Estimated by a model fitted to DFT

Crystal & Symmetry & System & Functional & Remark & Result \\
\hline
4H-SiC & - & pair made of the beryllium interstitial and a vanadium atom occupying a silicon lattice site & ML-estimated HSE06 hybrid DFT & shallow levels aren't counted & (1+/1-) charge transition level above the VBM 2.55 eV \\
β-Ga2O3 & - & complex of substitutional Li on the Ga site and the Ni_i defect at nearest-neighbour separation & surrogate HSE06 & shallow levels aren't counted & position of the +2/+1 level above the VBM 0.6 eV \\
monoclinic HfO2 & P21/c & nearest-neighbor pair of a vacant Hf site and substitutional N on the O sublattice & ML-estimated HSE06 & shallow levels aren't counted & transition level above valence band (+3/+1) 1.93 eV \\
wurtzite AlN & - & complex of B on the Al site and substitutional C on the Al sublattice & estimated HSE06 & shallow levels aren't counted & E(0/-1) − E_VBM 3.91 eV \\
monoclinic ZrO2 & - & complex of Sr on the Zr site and W replacing a Zr atom & ML-predicted HSE06 & shallow levels aren't counted & transition level above valence band (+3/+2) 0.27 eV \\
corundum (Al2O3) & - & Mg occupying one Al site next to one Cd atom in place of a host Al atom & estimated HSE06 & shallow levels aren't counted & thermodynamic charge transition level (+1/0) from the valence band 0.38 eV \\